amorphous silicon calcium oxynitride (Si<sub>0.7</sub>Ca<sub>0.3</sub>O<sub>1.551</sub>N<sub>0.099</sub>) by ML-r²SCAN+rVV10 (remark: a learned potential made the glass) → density 2.63 g/cm³
amorphous Se<sub>0.44</sub>Ag<sub>0.34</sub>Pt<sub>0.22</sub> by ML-r²SCAN+rVV10 (remark: a learned potential made the glass) → density 8.74 g/cm³
amorphous Y42Si33B15Al10 oxide by ML-r²SCAN+rVV10 (remark: a learned potential made the glass) → density 3.75 g/cm³
amorphous silicon magnesium oxynitride (Si<sub>0.81</sub>Mg<sub>0.19</sub>O<sub>1.061</sub>N<sub>0.499</sub>) by ML-r²SCAN+rVV10 (remark: a learned potential made the glass) → density 2.69 g/cm³
amorphous Se54Mo41Ga5 oxide by ML-r²SCAN+rVV10 (remark: a learned potential made the glass) → density 4.48 g/cm³
amorphous Se<sub>0.54</sub>P<sub>0.46</sub> by ML-r²SCAN+rVV10 (remark: a learned potential made the glass) → density 3.60 g/cm³
amorphous Al51Ta37Ti12 oxide by ML-r²SCAN+rVV10 (remark: a learned potential made the glass) → density 5.47 g/cm³
amorphous Te<sub>0.61</sub>In<sub>0.27</sub>As<sub>0.12</sub> by ML-r²SCAN+rVV10 (remark: a learned potential made the glass) → density 5.65 g/cm³
amorphous N67W23Ti10 oxide by ML-r²SCAN+rVV10 (remark: a learned potential made the glass) → density 4.17 g/cm³
amorphous silicon titanium hafnium oxynitride (Si<sub>0.47</sub>Ti<sub>0.28</sub>Hf<sub>0.25</sub>O<sub>0.8</sub>N<sub>0.8</sub>) by ML-r²SCAN+rVV10 (remark: a learned potential made the glass) → density 5.11 g/cm³
amorphous W78Cu22 by ML-DFT (r2SCAN) (remark: a learned potential made the glass) → density 16.64 g/cm³
amorphous Sb47Ga12Al19Se22 by ML-r²SCAN+rVV10 (remark: a learned potential made the glass) → density 5.19 g/cm³
amorphous Sb<sub>0.51</sub>Te<sub>0.4</sub>Ga<sub>0.09</sub> by ML-r²SCAN+rVV10 (remark: a learned potential made the glass) → density 5.90 g/cm³
amorphous germanium oxynitride (GeO<sub>1.742</sub>N<sub>0.172</sub>) by ML-r²SCAN+rVV10 (remark: a learned potential made the glass) → density 3.85 g/cm³
a-Al–Si–La–O (22 at.% Al, 10.2 at.% Si, 5.7 at.% La and 62 at.% O) by ML-r²SCAN+rVV10 (remark: a learned potential made the glass) → density 3.51 g/cm³
amorphous S<sub>0.73</sub>Te<sub>0.15</sub>Ge<sub>0.12</sub> by ML-r²SCAN+rVV10 (remark: a learned potential made the glass) → density 2.98 g/cm³